Estimates, from a fitted model

The ML-estimated electrical resistivity of TiPdSi is 41.7 μΩ cm.